Formula & Symmetry & Case & Theory & Remark & Result \\
\hline
WC-type ZrTe(10$\bar{1}$1) on rhombohedral CdCN$_{2}$(01$\bar{1}$2) & - & - & ML-r2SCAN+rVV10 with HSE06 band edges & this method failed a lab check & n-type barrier height 1.4 eV \\
BL BaSbSe$_{2}$Cl & - & - & ML-r2SCAN+rVV10 & this method failed a lab check & energy per unit area required to separate the layers 0.32 J m-2 \\
a-Te-Ge-Si (31 at.% Ge and 28 at.% Si, balance Te) & - & - & ML-r2SCAN+rVV10 & a learned potential made the glass & tensile modulus 35 GPa \\
orthorhombic OsAlRe(001) surface & Cmcm & - & ML-r²SCAN & - & WF 4.7 eV \\
RaBaPt & P3m1 & - & ML-r²SCAN & - & bulk elastic modulus 15 GPa \\
KAuAs2S4 & P-3m1, no. 164 & - & ML-HSE06 & - & estimated bandgap 1.9 eV \\
tetragonal Ti$_{2}$Yb$_{2}$O$_{5}$S$_{2}$ & I4/mmm & - & ML-HSE06 & - & electronic contribution to the dielectric constant 5.7 \\
rock-salt CdO(100) on top of perovskite YScO$_{3}$(001) & - & - & ML-r2SCAN+rVV10 with HSE06 band edges & - & valence-band offset (film minus the substrate) 0.0 eV \\
Cd(0001)/Zr-terminated CaZrO$_{3}$(010) (orthorhombic perovskite structure) interface & - & - & ML-r2SCAN+rVV10 with HSE06 band edges & - & n-type barrier height 2.0 eV \\
tetragonal Os$_{8}$Ag$_{6}$Sc$_{2}$Er$_{14}$Y(001) surface & P$\bar{4}$m2 & - & ML-r²SCAN & - & E$_{surf}$ 1.1 J m-2 \\
cubic Np$_{3}$Mg$_{3}$Sr$_{2}$Ba$_{4}$O$_{18}$ & Fm$\bar{3}$m & - & ML-r²SCAN & - & electronic contribution to the dielectric constant 4.3 \\
orthorhombic Th$_{2}$Ga$_{2}$HC$_{5}$N$_{11}$(110) surface & Pmmm & - & ML-r²SCAN & - & E$_{vac}$ − E$_{VBM}$ 6.1 eV \\
tetragonal CuPd$_{4}$Fe$_{3}$(102) surface & P4/mmm & - & ML-RPBE & - & ΔE_N (RPBE) 0.1 eV \\
monoclinic GaAgMg & Pc & - & ML-r²SCAN & - & shear modulus 27 GPa \\
a-SiO$_{2}$/(Po,Al)O$_{x}$/a-HfO$_{2}$ (Po:Al = 75:25 in the interlayer) & - & - & ML-r²SCAN & a learned potential made the glass; this method failed a lab check; the HfO2 is largely crystalline & shift in threshold voltage -0.75 V \\
orthorhombic Y$_{2}$Ba$_{2}$O$_{5}$ & Ima2 & - & ML-r2SCAN+rVV10 & - & estimated bandgap 3.1 eV \\
AgAuBr2 & C2/m & (31-1) surface & ML-r2SCAN+rVV10 & - & E$_{surf}$ 0.2 J m-2 \\
tetragonal Li$_{2}$CsPSe$_{4}$ & I$\bar{4}$2m & - & ML-r2SCAN+rVV10 & - & CBM effective mass 0.6 m₀ \\
crystalline WZrC2 on amorphous HfO2 & - & - & ML-r²SCAN & a learned potential made the glass; this method failed a lab check & effective work function of the metal on the dielectric 4.0 eV \\
trigonal Bi$_{3}$Sn$_{2}$Ni$_{8}$Sb$_{3}$ & P3m1 & - & ML-r2SCAN+rVV10 & - & ΔH$_{f}$ -0.1 eV/atom \\
VRe2Se4 & P1 & - & ML-r²SCAN & without LO-TO splitting & maximum zone-center phonon frequency (no LO-TO splitting) 314 cm⁻¹ \\
orthorhombic YSc$_{2}$Si$_{2}$NiAg$_{7}$ & Pmn2$_{1}$ & - & ML-r²SCAN & - & ΔH$_{f}$ -0.3 eV/atom \\
Pb(111) on BaF2(111) (fluorite structure) & - & - & ML-r2SCAN+rVV10 with HSE06 band edges & - & n-type barrier height 3.4 eV \\
triclinic Ni$_{10}$Rb$_{9}$I$_{3}$O$_{24}$ & P$\bar{1}$ & - & ML-r2SCANh & without LO-TO splitting & maximum zone-center phonon frequency (no LO-TO splitting) 736 cm⁻¹ \\
tetragonal Ca$_{3}$N$_{2}$ & I$\bar{4}$2d & - & ML-r2SCAN+rVV10 & - & CBM effective mass 0.3 m₀ \\
Cmcm TiSi2(010) on Pm-3m LaAlO3(110) & - & - & ML-r2SCAN+rVV10 with HSE06 band edges & this method failed a lab check & n-type barrier height 0.7 eV \\
rhombohedral LuTe$_{2}$Pt(0001) surface & R$\bar{3}$m & - & ML-r²SCAN & - & WF 5.3 eV \\
orthorhombic Ag$_{3}$Ga$_{3}$Cd$_{4}$Zn$_{2}$O$_{12}$ & Pmn2$_{1}$ & silver interstitial migration, ion charge: 1, path: the easiest & ML-HSE06 on a learned potential's paths & - & migration energy ΔE$_{m}$ 0.2 eV \\
a-S-As-Si (21 at.% As and 6 at.% Si, balance S) & - & - & an ML model of a learned potential & - & mass per unit volume 2.4 g/cm^3 \\
triclinic In$_{4}$Ba$_{39}$Si$_{2}$ & P$\bar{1}$ & - & ML-r²SCAN & - & bulk elastic modulus 10 GPa \\
hexagonal Mg$_{5}$Sc$_{6}$Ge$_{4}$Ir$_{5}$ & P6$_{3}$ & - & ML-r²SCAN & - & intrinsic resistivity at 300 K 93 μΩ cm \\
1L-TiS$_{3}$ contacted by Al(111) & - & - & ML-r2SCAN+rVV10 with HSE06 band edges & this method failed a lab check & n-type barrier height 0.2 eV \\